Estimated by a model fitted to DFT

* monoclinic ZrO2, Al on Zr's site next to Ba on Zr's site: ML-predicted HSE06 neutral complex dissociation energy 1.89 eV
* InGaZnO4 in P2/m, substitutional Y on the Ga sublattice next to interstitial Li, an ordered alloy: ML-estimated HSE06 binding energy (positive if they attract) (Fermi level at the valence band's top) 0.04 eV
* bixbyite In2O3, nearest-neighbor pair of molybdenum replacing an indium atom and calcium at an indium site: ML-estimated HSE06 charge-conserving binding energy for Ca_In(-1) + Mo_In(+2) → Ca_In–Mo_In(+1) 0.97 eV
* β-Ga2O3, substitutional zirconium on the gallium sublattice paired with a copper interstitial: surrogate HSE06 E_B (neutral) 0.92 eV
* monoclinic HfO2, Sn atom occupying a Hf site beside substitutional B on the Hf sublattice: estimated HSE06 binding energy of the pair in charge state +1 0.35 eV
* diamond cubic Si in Fd-3m, O_i defect paired with an interstitial Co atom at nearest-neighbour distance: ML-HSE06 defect-pair binding energy for Co_i(+1) + O_i(0) → Co_i–O_i(+1) 0.41 eV
* wurtzite BeO, C at a site normally held by Be as a nearest neighbour of the S_O substitutional defect: surrogate HSE06 energy released by the reaction C_Be(-2) + S_O(0) → C_Be–S_O(-2) 2.33 eV
* zinc-blende GaAs in F-43m, yttrium in place of one gallium atom next to a hydrogen atom at an interstitial site: ML-predicted HSE06 neutral binding energy 0.3 eV
* bixbyite Sc2O3, Mg_Sc substitution paired with an O vacancy: surrogate HSE06 binding energy of the complex formed via Mg_Sc(-1) + v_O(+2) → Mg_Sc–v_O(+1) 0.94 eV
* HfSiO4 in I41/amd, nearest-neighbor pair of interstitial F and a S_O substitution: ML-predicted HSE06 binding energy (positive if they attract) (between neutral defects) 1.46 eV
* wurtzite GaN in P63mc, In on Ga's site next to interstitial vanadium (V, which isn't a vacancy): ML-predicted hybrid DFT (HSE06) E_bind ((In_Ga–vanadium_i)^0 formed from In_Ga^0 + vanadium_i^0, positive = bound) 0.18 eV
* bulk 2H-MoS2, 1NN complex of the Re_Mo substitutional defect with a single Y atom replacing Mo: ML-HSE06 binding energy for Re_Mo(+1) + Y_Mo(-1) → Re_Mo–Y_Mo(0) 0.53 eV
* In0.5Ga0.5As, with In and Ga in alternate (001) planes (the real alloy is mostly random), Si_In-Zn_Ga pair: estimated HSE06 fixed-charge binding energy (q = 0) 0.32 eV
* α-Al2O3, As_Al substitution next to Ge on the Al site: ML-predicted HSE06 fixed-charge binding energy for As_Al(0) + Ge_Al(+1) → As_Al–Ge_Al(+1) 0.16 eV
* orthorhombic Si2N2O, substitutional F on the O site in the first coordination shell of Mg substituting for Si: estimated HSE06 binding energy (positive if they attract) (Fermi level at the valence band's top) 1.03 eV
* wurtzite AlN, P occupying one Al site as a nearest neighbour of substitutional Se on the N site: ML-HSE06 binding energy (positive if they attract) (P_Al(+2) + Se_N(+1) → P_Al–Se_N(+3)) -1.03 eV
* beta-Si3N4 in P63/m, As on N's site next to interstitial O: ML-predicted HSE06 complex binding energy for total charge +3 2.62 eV
* bulk hexagonal BN, extra Cu atom between lattice sites directly beside the Si-on-B substitution: estimated HSE06 pair binding energy for a Fermi level at the valence band's top -1.38 eV
* cubic Y2O3 in Ia-3, Ge on the Y site paired with an extra, interstitial Li atom: ML-predicted HSE06 binding energy of the complex formed via Ge_Y(-2) + Li_i(+1) → Ge_Y–Li_i(-1) 1.2 eV
* rutile GeO2 in P42/mnm, no. 136, pair made of a Ca atom occupying a Ge lattice site and an interstitial vanadium atom: ML-hybrid DFT (HSE06) binding energy E_b ((Ca_Ge-vanadium_i) (q = -1) formed from Ca_Ge (q = -2) + vanadium_i (q = +1), > 0 is attractive) 1.48 eV
* 4H-SiC, C interstitial immediately neighbouring the Ag-on-Si substitution: estimated HSE06 binding energy (positive if they attract) (Ag_Si(-2) + C_i(0) → Ag_Si–C_i(-2)) 1.84 eV
* α-quartz SiO2, Be_Si-F_i complex: surrogate HSE06 binding energy (positive if they attract) (Be_Si(-2) + F_i(-1) → Be_Si–F_i(-3)) -1.7 eV
* ZrSiO4 in I41/amd, tantalum in place of one silicon atom next to yttrium in place of one zirconium atom: ML-estimated HSE06 binding energy of the +1 complex 0.2 eV
* hexagonal La2O3, I on O's site next to Sn on La's site: surrogate HSE06 binding energy with pair and constituents neutral 2.87 eV